Estimates, from a fitted model

For each compound: ML-estimated bandgap [electronvolts]; ML-estimated Debye temperature θ_D [K]; ML-estimated shear modulus [gigapascals]
EuTe0.94S0.06 is 2.0 190 23.6
NaIn2AgGeO6 is 2.8 350 37.1
Cs0.99Ag0.01Li7P4O14 (#2) is 6.5 440 24.5
ZnSi0.15Ge0.85N2 (#186) is 3.2 600 103
BiSBr0.86Cl0.14 is 1.9 150 13.5
Lu3SiO6Cl is 6.2 380 61
Mo6Ga32O21 is 1.6 350 52
YV0.99P0.01O4 is 3.8 480 52
BaIr4In2Ge4 is 0.23 270 62
Na0.69Cu0.31In5S8 is 1.9 250 21.1
PrMg2.95Zn0.05P3 is 1.1 390 39.6
Zn0.22Ga0.95Sb0.78Te0.05 is 0.76 260 30.8
TiPO5 is 3.5 400 24.6
Be2P0.95As0.05N3 is 5.8 1200 176
SrCu5O6 (#225) is 1.0 340 37.9
Mg0.8Cd0.2Se is 3.3 230 15.8
Cs5SnP3 is 1.1 130 7.2
Ni2Ge0.7Sn0.3S4 is 1.1 330 35.7
P3121 HgAg2GeS4 is 1.8 200 16.7
Y2ZnMnO6 is 2.2 480 72
Cu0.96Ga0.9Se2.04 is 1.6 260 29.2
Ag3InO3 (#14) is 1.7 200 19.1
MoH2O4 is 3.9 320 16.2
RbLiMoO4 is 4.4 250 12.1
Ba4SN2O4Br2 is 3.6 220 18.3
Rb0.15Cs0.85Er2Cu3S5 is 2.1 270 31.8
Ge2Pb3O8 is 3.0 260 28.7
SrTi0.92Zr0.08O3 is 3.2 510 106
LiGa0.8In0.2Te2 is 1.9 190 12.4
CsSmMnTe3 is 1.5 140 11.3
Sr5Sn2P5.9As0.1 is 1.0 290 29.2
Cu2Mg(PS4)2 is 2.1 290 19.3